Properties predicted by machine learning for known or invented materials (not simulated directly).

Ta (111)/monolayer MoSi2N4 junction by ML-r²SCAN+rVV10 with HSE06 band edges (remark: this method failed a lab check) → electron injection barrier -0.07 eV
Cd (10-10)/monolayer BiOBr junction by ML-r²SCAN+rVV10 with HSE06 band edges (remark: this method failed a lab check) → electron injection barrier -0.39 eV
Hf (0001)/monolayer TiS3 junction by ML-r²SCAN+rVV10 with HSE06 band edges (remark: this method failed a lab check) → electron injection barrier -0.02 eV
Cu (100)/monolayer MoSi2N4 junction by ML-r²SCAN+rVV10 with HSE06 band edges (remark: this method failed a lab check) → electron injection barrier 0.13 eV
Td-MoTe2/monolayer WS2 junction by ML-r²SCAN+rVV10 with HSE06 band edges (remark: this method failed a lab check) → electron injection barrier 0.95 eV
TiN (100)/monolayer PtSe2 junction by ML-r²SCAN+rVV10 with HSE06 band edges (remark: this method failed a lab check) → electron injection barrier 0.49 eV
Sb (0001)/monolayer ZrSe2 junction by ML-r²SCAN+rVV10 with HSE06 band edges (remark: this method failed a lab check) → electron injection barrier 0.21 eV
TaC (100)/monolayer MoSe2 junction by ML-r²SCAN+rVV10 with HSE06 band edges (remark: this method failed a lab check) → electron injection barrier 0.30 eV
monolayer MoS2 on Ru(0001) by ML-r²SCAN+rVV10 with HSE06 band edges (remark: this method failed a lab check) → electron injection barrier 0.74 eV
Cd (10-10)/monolayer PtSe2 junction by ML-r²SCAN+rVV10 with HSE06 band edges (remark: this method failed a lab check) → electron injection barrier 0.68 eV
TiS2/monolayer MoS2 junction by ML-r²SCAN+rVV10 with HSE06 band edges (remark: this method failed a lab check) → electron injection barrier 1.61 eV
monolayer WSi2N4 on TaN(100) by ML-r²SCAN+rVV10 with HSE06 band edges (remark: this method failed a lab check) → electron injection barrier 0.09 eV
Co (0001)/monolayer PdS2 junction by ML-r²SCAN+rVV10 with HSE06 band edges (remark: this method failed a lab check) → electron injection barrier 0.76 eV
monolayer SnS on Zn(0001) by ML-r²SCAN+rVV10 with HSE06 band edges (remark: this method failed a lab check) → electron injection barrier 0.89 eV
monolayer HfS2 on Mg(10-10) by ML-r²SCAN+rVV10 with HSE06 band edges (remark: this method failed a lab check) → electron injection barrier 0.25 eV
monolayer WS2 on Ag(111) by ML-r²SCAN+rVV10 with HSE06 band edges (remark: this method failed a lab check) → electron injection barrier 0.42 eV
Ti3C2Cl2/monolayer SnO junction by ML-r²SCAN+rVV10 with HSE06 band edges (remark: this method failed a lab check) → electron injection barrier 2.50 eV
ZrSiSe/monolayer BiOCl junction by ML-r²SCAN+rVV10 with HSE06 band edges (remark: this method failed a lab check) → electron injection barrier 0.22 eV
PdTe2/monolayer MoTe2 junction by ML-r²SCAN+rVV10 with HSE06 band edges (remark: this method failed a lab check) → electron injection barrier 0.84 eV
Pb (100)/monolayer α-In2Se3 (tetrahedral In down) junction by ML-r²SCAN+rVV10 with HSE06 band edges (remark: this method failed a lab check) → electron injection barrier 0.16 eV
monolayer PtS2 on Re(0001) by ML-r²SCAN+rVV10 with HSE06 band edges (remark: this method failed a lab check) → electron injection barrier 1.20 eV
HfN (100)/monolayer MoSe2 junction by ML-r²SCAN+rVV10 with HSE06 band edges (remark: this method failed a lab check) → electron injection barrier 0.45 eV
monolayer MoSe2 on TaN(100) by ML-r²SCAN+rVV10 with HSE06 band edges (remark: this method failed a lab check) → electron injection barrier 0.46 eV
Zn (0001)/monolayer ZrNCl junction by ML-r²SCAN+rVV10 with HSE06 band edges (remark: this method failed a lab check) → electron injection barrier 0.20 eV